We used a machine-learned model to estimate what the named method would give for every value below; these are not calculations or measurements. Some random noise has been added.

Based on ML-estimated r2SCAN, the segregation energy (dopant energy at the best interface site minus that inside the semiconductor) for an interstitial Sc atom at the buried interface of amorphous Ta0.9Nb0.1O2.5-covered Si(001) (remark: an idealized interface; a learned potential made the glass) is estimated at -4.53 eV.
We report the ML-estimated HSE06 binding energy (cost of moving the two defects far apart, all species neutral) for the first-neighbour pair formed by the Te-on-O substitution and Cu on the Ti sublattice in rutile TiO2 as 3.92 eV.
Based on ML-estimated r2SCAN, the relaxed interfacial work of separation for a film of CuPd(110) on RuO2(100) (rutile structure) with an amount of O equivalent to 1/4 ML at the interface (remark: not checked against measurements) is estimated at 1.4 J/m².
The entry for a substitutional Ga atom and substitutional Re in adjacent positions in the Ge lattice records the ML-estimated HSE06 neutral-pair binding energy as 0.1 eV.
As for an extra Cu atom between lattice sites with the Nb interstitial as its nearest neighbour in GeO2 (P3121) (remark: all defects neutral), the pairwise binding energy with ML-estimated HSE06 comes out at 0.6 eV.
In the ML-estimated HSE06 description of the nearest-neighbour configuration of one O atom in place of a host S atom and an extra Au atom between lattice sites in MoS2 (P63/mmc) (remark: all defects neutral), the defect-pair binding energy is about 0.5 eV.
Note on CuZn(110) bonded to Co2Si-type Ni2Si(210) with an amount of B equivalent to 1/3 ML in between (remark: this method has passed no lab check, and failed one on pairs that react): relaxed film-substrate work of separation with ML-estimated r2SCAN+rVV10 is 2.8 J/m2.
With exchange and correlation described by ML-estimated HSE06, the trap binding energy (last interstitial only, all species neutral, positive if trapped) for an interstitial H atom held at the ZnV cluster in Ge is 2.08 eV.
This section concerns a complex of Sn substituting for Ga and one C atom in an interstitial position at nearest-neighbour separation in β-Ga2O3, whose complex binding energy (sum of the two neutral formation energies minus that of the neutral pair) in ML-estimated HSE06 is about 0.9 eV.
Next is a single Ta interstitial taken up by a vacancy on the Sn sublattice in SnO (P4/nmm), where ML-estimated HSE06 puts the pair stabilization energy (energy saved by combining two neutral defects into a neutral complex) at 2.66 eV.
The ML-estimated HSE06 functional places the defect-pair binding energy (all species neutral, positive for attraction) for Cl at an interstitial site with substitutional O as its nearest neighbour in germanium at about 2.1 eV.
Based on ML-estimated r2SCAN+rVV10, the work of separation (relaxed separated slabs minus the joined interface, per unit area, with the impurity on its preferred side) for the Au(001)/rhombohedral MoB2-type MoB2(10-14) junction incorporating H at a dose of 1.3e15 cm^-2 (remark: this method has passed no lab check, and failed one on pairs that react) is estimated at about 1.0 J/m².
The relaxed work of separation (cost per unit area of detaching the film, with the impurity on the more favourable face) for the NiAl(110)-on-Mo5Si3(101) (W5Si3 structure) interface carrying O at 2.9 atoms per nm² (remark: this method has passed no lab check, and failed one on pairs that react), according to ML-estimated r2SCAN+rVV10, is 2.5 J/m2.
